Approximate values from a learned model for possibly hypothetical materials:

At the ML-DFT-r2SCAN level, the (311) facet of Co3Fe2TaP3 (Pmma) shows a surface energy γ of 2.00 J m-2. According to ML-r2SCAN+rVV10, a neutral O vacancy in Rb2Pb2O3 (P3) (O-rich) has an E_form of 3.60 eV. At the ML-DFT-r2SCAN level, Cu on β-Ga2O3(001) shows an interface energy per unit area of 1.91 J m-2. At the ML-r2SCAN+rVV10 level, Ag10Rb3Cs2Fr5S10 (P1) shows an estimated electronic band gap of 2.08 eV. At the ML-DFT-HSE06 level, AsPAu2O8 (C2/c) shows an estimated electronic band gap of 3.16 eV. At the ML-DFT-r2SCAN level, NbSn2 on ZnS(110) shows an interface energy per unit area of 0.86 J m-2. At the ML-r2SCAN+rVV10 with HSE06 band edges level, monolayer ZrS2 in contact with NbS2 (remark: this method failed a lab check) shows a barrier height Φ_Bn of 1.13 eV. At the ML-DFT-HSE06 level, hydrogen at an interstitial site in NbLiSe2 (C2/m) (remark: further charges may be stable) shows a charge-state transition level (0/+) referenced to the VBM of 0.68 eV.